Properties predicted by machine learning for materials that may not exist:

With ML-HSE06, we obtain for substitutional selenium on the antimony site in Bi₃SbO₇ in P1̄ (remark: further charges may be stable) a (0/+1) thermodynamic transition level above the valence band edge of 1.6 eV.
With ML-HSE06, we obtain for antisite beryllium on the selenium sublattice in Be₂PdSe₂S in P4̄m2 (remark: further charges may be stable) a (0/+1) thermodynamic transition level above the valence band edge of 0.8 eV.
With ML-HSE06, we obtain for substitutional indium on the cadmium site in CdSiAsP in I2₁2₁2₁ (remark: further charges may be stable) a (0/+1) thermodynamic transition level above the valence band edge of 1.8 eV.
With ML-r2SCAN+rVV10 with HSE06 band edges, we obtain for Si vacancy in K2SiTe3 in P-4 (remark: further charges may be stable) a (0/+1) thermodynamic transition level above the valence band edge of 0.4 eV.
With ML-r2SCAN with HSE06 band edges, we obtain for Y vacancy in YMnWO6 in Pna21 (remark: further charges may be stable) a (0/+1) thermodynamic transition level above the valence band edge of 0.7 eV.
Calculations on antisite neodymium on the selenium sublattice in Nd₄O₄Se₃ in Amm2 with ML-r2SCAN with HSE06 band edges (remark: further charges may be stable; 4f levels left out) yield a (0/+1) thermodynamic transition level above the valence band edge of 1.6 eV.
With ML-r2SCAN+rVV10 with HSE06 band edges, we obtain for Sb on Te's site in Sc2GeTe4 in C2/m (remark: further charges may be stable) a (0/+1) thermodynamic transition level above the valence band edge of 0.0 eV.
Calculations on Mo on V's site in AlV3O9 in C2/c with ML-HSE06 (remark: further charges may be stable) yield a (0/+1) thermodynamic transition level above the valence band edge of 3.1 eV.